ML estimates for known or invented materials:

[ML-r2SCAN] Ag6Mn6Ti11Te3Se8S18 [P-3m1]: plasma frequency ωp = 0.99 eV
[ML-r2SCAN+rVV10] AgNb2Si2 [P4/mbm], (1 0 0) slab: E_surf = 1.99 J/m^2
[an ML model of a dielectric-dependent hybrid with spin–orbit coupling] BiSc0.25Al0.75O3/Ba0.5Sr0.5Hf0.25Ti0.75O3 interface on SrGeO3(001) (remark: this method failed a lab check): conduction band offset of Ba0.5Sr0.5Hf0.25Ti0.75O3 with respect to BiAl0.75Sc0.25O3 = -0.49 eV
[ML-r2SCAN+rVV10 with HSE06 band edges] SeAs2Te4 [R3m], arsenic-on-selenium antisite defect (remark: further charges may be stable): (+/0) defect level above the top of the valence band = 0.10 eV
[ML-HSE06 with spin–orbit coupling] Ga0.3125In0.6875P/Ga0.25Al0.75As interface on InP(001) (remark: this method failed a lab check): conduction band offset of Al0.75Ga0.25As with respect to In0.6875Ga0.3125P = 0.34 eV
[ML-r2SCAN] TiIn4CuTe2Pd5 [P4/mmm]: plasma frequency ωp = 3.82 eV
[ML-r2SCAN+rVV10] amorphous arsenic-tellurium-selenium (18 at.% As, 34 at.% Te and 48 at.% Se) (remark: a learned potential made the glass): formation energy per atom = 0.06 eV/atom
[ML-HSE06] InPbTeI [R3m]: estimated VBM–CBM gap = 0.86 eV
[ML-r2SCAN+U] InYO2 [R-3m]: formation energy per atom = -2.68 eV/atom
[ML-r2SCAN] crystalline Pd on amorphous Al2O3 (remark: a learned potential made the glass): unrelaxed W_sep = 0.98 J/m^2
[ML-r2SCAN+rVV10] amorphous molybdenum-silicon-oxygen (54 at.% Mo, 41 at.% Si and 5 at.% O, ρ = 2.314 g/cm³) (remark: a learned potential made the glass): formation energy per atom = -0.10 eV/atom
[ML-HSE06] MnRb2Se2 [Ibam]: clamped-ion dielectric permittivity ε(∞) = 3.76
[ML-r2SCAN] La3Cu3Si2Ag2Ge4Rh [I-4m2]: modulus of elasticity in shear = 52 GPa
[ML-r2SCAN+rVV10] amorphous Y66Hf34 oxide (remark: a learned potential made the glass): Young's modulus = 123 GPa
[ML-r2SCAN] SnLiSrRbSe4 [I-4], (1 0 0) slab: ionization energy = 6.07 eV
[ML-HSE06] aluminum oxyfluoride [Pmn21]: estimated VBM–CBM gap = 6.82 eV